In place of calculations or measurements, all entries below give a machine-learned model's estimate of what the named method would yield. Some random noise has been added.

The value we adopt for the estimated HSE06 interstitial binding energy (relative to the existing neutral cluster and a distant neutral interstitial, positive if bound) of the Sc_i defect held at the dopant-decorated vacancy N4V in Si is 1.42 eV.
Based on estimated HSE06, the neutral complex binding energy for Hf occupying one Si site paired with Zr on the Si sublattice at nearest-neighbour distance in silicon is estimated at 2.12 eV.
Entry for the complex formed when the Cr_i defect joins a vacancy whose nearest neighbours include two Sb in silicon: estimated HSE06 trap binding energy (last interstitial only, all species neutral, positive if trapped) = about 2.5 eV.
Using estimated HSE06, we find that the pairing energy (isolated neutral defects minus neutral pair, positive if bound) for substitutional C on the Si site adjacent to interstitial vanadium in Si is 0.1 eV.
Q: What is the estimated HSE06 binding energy for a defect pair in germanium with H at an interstitial site next to Al at a site normally held by Ge (remark: all defects neutral)? A: 1.3 eV.
For the binding energy (drop in energy from two distant neutral defects to one neutral pair) for the Mn_i defect with the O interstitial as its nearest neighbour in Ge, the estimated HSE06 value is about 0.86 eV.
The estimated HSE06 defect-pair binding energy for substitutional Se on the Si site in the first coordination shell of the As_Si substitutional defect in SiGe, ordered as zinc blende (the real alloy is random) (remark: all defects neutral) is about 0.2 eV.
According to estimated HSE06, the total vacancy-dopant binding energy for a vacant site bordered by two Al and one In in substitutional positions in Ge (remark: all defects neutral) equals about 2.3 eV.
This section concerns SiGe (F-43m) with the La-on-Si substitution sitting right next to interstitial Cr, whose complex binding energy (sum of the two neutral formation energies minus that of the neutral pair) in estimated HSE06 is 1.7 eV.
[estimated HSE06] The trap binding energy (last interstitial only, all species neutral, positive if trapped) for one Zr atom in an interstitial position attached to a vacancy whose nearest neighbours include three S in Ge is 2.8 eV.
Density functional theory with estimated HSE06 puts the cluster binding energy (isolated neutral vacancy and dopants minus the neutral cluster) for the B2MgV complex in Si (Fd-3m) at 3.0 eV.
Question: For one Zr atom in an interstitial position with Ca occupying one Si site as its nearest neighbour in Si (Fd-3m), what is the pair binding energy (energy of the isolated neutral defects minus that of the neutral pair) in estimated HSE06? Answer: about 2.9 eV.
Turning to the B_i defect and Co at a site normally held by Si side by side in SiGe, ordered as zinc blende (the real alloy is random), the estimated HSE06 neutral complex binding energy amounts to 2.6 eV.
Within the estimated HSE06 approximation, the neutral-pair binding energy for an interstitial Na atom and one Co atom in an interstitial position side by side in silicon takes the value 0.9 eV.
For silicon with one Zn atom in place of a host Si atom sitting right next to Ba at a site normally held by Si, the complex binding energy (sum of the two neutral formation energies minus that of the neutral pair) at the estimated HSE06 level of theory is about 1.82 eV.
In the case of the Nb-on-Si substitution and the Mn-on-Si substitution on neighbouring sites in Si, the neutral-state binding energy from estimated HSE06 is 2.8 eV.
With the estimated HSE06 functional, the interstitial detachment energy (cost of moving the added interstitial far from the cluster, all species neutral) for the Au interstitial held at a vacancy decorated with four Sb on adjacent substitutional sites in germanium works out to about 2.30 eV.
